* La2O(GeSe2)2 (C2/c): ML-r2SCAN shifted to the HSE06 gap Abbe value 6.19
* AuLaSrO3 (Cmcm): ML-r2SCAN shifted to the HSE06 gap Abbe value 19.7
* Mg2Si3AtH7 (P-3m1): ML-r2SCAN shifted to the HSE06 gap Abbe value 12.1
* Rb2Be2Si3O9 (Pnma): ML-r2SCAN shifted to the HSE06 gap Abbe value 83
* K2Ba6Ge4O15 (P21/c): ML-r2SCAN shifted to the HSE06 gap Abbe value 46.5
* MoInF4 (R3): ML-r2SCAN+rVV10 shifted to the HSE06 gap Abbe value 14.7
* MgZnTi2O6 (R3): ML-r2SCAN+rVV10 shifted to the HSE06 gap Abbe value 28.3
* CaSb2F12 (P-1): ML-r2SCAN+rVV10 shifted to the HSE06 gap Abbe value 84
* Bi2TiO5 (Pnma): ML-r2SCAN shifted to the HSE06 gap+SOC Abbe value 16.9
* Pt4Ga2Cr3V2O13 (P-1): ML-r2SCAN+U shifted to the HSE06 gap Abbe value 9.0
* BeZnSrO3 (Cc): ML-r2SCAN shifted to the HSE06 gap Abbe value 44.5
* MgMn2AlI3Cl4 (R-3): ML-r2SCAN+U+rVV10 shifted to the HSE06 gap Abbe value 20.7
* C28H22Br2CuN6O2W2 (P-1): ML-r2SCAN+rVV10 shifted to the HSE06 gap Abbe value 14.3
* K2TiBr6 (potassium hexabromotitanate) (Fm-3m): ML-r2SCAN shifted to the HSE06 gap Abbe value 6.25
* Ag2GeS3 (Cmc21): ML-r2SCAN shifted to the HSE06 gap Abbe value 9.5
* InNi2BP2O10 (P21/m): ML-r2SCAN+U shifted to the HSE06 gap Abbe value 58.6
* P13H10BrN5O8 (P1): ML-r2SCAN+rVV10 shifted to the HSE06 gap Abbe value 16.4
* Ta2Na3TeClO7 (Pm): ML-r2SCAN+rVV10 shifted to the HSE06 gap Abbe value 18.7
* C6H2Cl3OTl (C2/c): ML-r2SCAN+rVV10 shifted to the HSE06 gap Abbe value 17.3
* VMg3Cl8 (R-3m): ML-r2SCAN+U+rVV10 shifted to the HSE06 gap Abbe value 53.1
* C30H24CuN4O8 (P-1): ML-r2SCAN+rVV10 shifted to the HSE06 gap Abbe value 24.6
* NiGe4O9 (C2): ML-r2SCAN shifted to the HSE06 gap Abbe value 45.3
* Sr3Sc6TiMn2O18 (P63/mmc): ML-r2SCAN+U shifted to the HSE06 gap Abbe value 24.7
* Al2TlNaCl8 (R-3): ML-r2SCAN shifted to the HSE06 gap+SOC Abbe value 38.0
* KZrCO7P (P21): ML-r2SCAN shifted to the HSE06 gap Abbe value 50.2
* B8H8O14P2Ag4 (P21/c): ML-r2SCAN+rVV10 shifted to the HSE06 gap Abbe value 42.8
* Nb8In7CuF48 (R-3): ML-r2SCAN shifted to the HSE06 gap Abbe value 10.4
* WCaLaNaO6 (C2/m): ML-r2SCAN shifted to the HSE06 gap Abbe value 27.9
* W8CoZn15O32 (P1): ML-r2SCAN+U shifted to the HSE06 gap Abbe value 11.8
* CsTiCl2O7 (P21/c): ML-r2SCAN+U shifted to the HSE06 gap Abbe value 29.2
* Cd(OH)Cl (cadmium hydroxychloride) (P63mc): ML-r2SCAN shifted to the HSE06 gap Abbe value 35.2
* C28H32ClAuN8S4 (I-4): ML-r2SCAN+rVV10 shifted to the HSE06 gap Abbe value 15.3